Learned estimates of DFT results for possibly hypothetical materials (not first-principles results):

[ML-HSE06 with spin–orbit coupling] In0.25Ga0.75As0.125Sb0.875/Al0.75Ga0.25Sb interface, coherently strained to (001)-oriented In0.25Al0.75Sb (remark: this method failed a lab check): electron barrier from the first layer into the second = 0.80 eV
[ML-r2SCAN+rVV10] Ca5La15Te4As16 (space group C2/m): shear modulus = 33.9 GPa
[ML-r²SCAN] TaPdPtCu (space group I-4m2): plasma frequency = 2.72 eV
[ML-r²SCAN] Gd2CuTiO6 (space group P2_1), (10-1) facet: surface energy = 1.20 J/m2
[ML-r2SCAN+rVV10] BaSn2S3 (space group C2/c): energy of formation = -1.13 eV/atom
[ML-r²SCAN] UMgSb2 (space group Pna2_1), (010) facet: surface energy = 0.65 J/m2
[an ML model of the study of adsorption in HSE06 (starting from r2SCAN's structures)] Ta3Rh7 (space group C2/m), (010) facet: adsorption energy of COOH by HSE06 = -1.90 eV
[ML-HSE06 with spin–orbit coupling] ZnO/In0.1875Ga0.8125N interface, coherently strained to (0001)-oriented ZnO (remark: this method failed a lab check): hole barrier from the first layer into the second = -0.12 eV
[ML-r²SCAN] Sr2CuAu (space group P21/m): estimated band gap = 0.00 eV
[ML-r2SCAN+rVV10] a-La0.7Lu0.3O1.206N0.196 (remark: a learned potential made the glass): formation energy = -3.31 eV/atom
[ML-r2SCAN+rVV10 with HSE06 band edges] Fd-3m ZnAl2O4(100) on P-421m BaS3(100): valence offset (film less substrate) = -2.70 eV
[ML-r²SCAN] a-Si0.72Sc0.28O1.153N0.471 (remark: a learned potential made the glass): formation energy = -2.51 eV/atom